an ML model of a learned potential predicts that amorphous As33Ge20Se20Te27 has a density of 4.8 g/cm³.

ML-r2SCAN+rVV10 predicts that Na8AsF5 in P-6m2 has an energy of formation of -2.2 eV per atom.

ML-r2SCAN with hybrid band edges gives a-Fe2Hf2O7 deposited on GaP (remark: a learned potential made the glass; this method failed a lab check) an electron barrier of 0.9 eV.

ML-r²SCAN gives CuCs4SbO6 in C2 a mean electron mass of 18 electron masses.

ML-r2SCAN+rVV10 with HSE06 band edges predicts that the hexagonal Na3As(0001)/hexagonal Na3P(10-11) heterojunction, fit 3 has a valence offset (film less substrate) of 0.1 eV.

ML-r²SCAN predicts that the (101) surface of TiMo2Fe2Ru4Zn2Cu in I4/mmm has a work function of 4.4 eV.

ML-r²SCAN gives a neutral Co vacancy in Fe7Co intermetallic in Im-3m (Co-rich growth conditions) a defect formation energy of 2.5 eV.

ML-r2SCAN, quasi-harmonic to first order predicts that Sc8Ni2In intermetallic in P-62m has a mean linear thermal expansion at 300 K by r2SCAN of 12 10⁻⁶/K.

ML-HSE06+SOC gives In0.1875Al0.125Ga0.6875As0.125P0.875/In0.4375Al0.5625As on InP(001) (remark: this method failed a lab check) a hole barrier from the first layer into the second of 0.2 eV.

ML-r²SCAN predicts that GaMnPo2 in P2_1/m has a predicted band gap of 0.0 eV.

ML-r2SCAN+rVV10 predicts that amorphous Ta-Zn-Ba-Hf-O (cation ratio Ta:Zn:Ba:Hf = 73:11:9:7) (remark: a learned potential made the glass) has a density of 7.5 g/cm³.

ML-r2SCAN+rVV10 with HSE06 band edges predicts that monolayer h-BN on TaC(100) (remark: this method failed a lab check) has an electron barrier of 2.0 eV.

ML-r²SCAN predicts that amorphous Mg-Zr-O (cation ratio Mg:Zr = 84:16) (remark: a learned potential made the glass) has a static dielectric constant of 13.

ML-r²SCAN gives PbGe3Se4 in Pm a shear modulus of 16 GPa.

ML-r²SCAN gives In4MgCa3Ge2P4 in P2_1/c an electronic permittivity of 13.

ML-r²SCAN gives the (2-1-12) surface of AlLiP2Se6 in P-31c a surface energy of 0.2 J/m².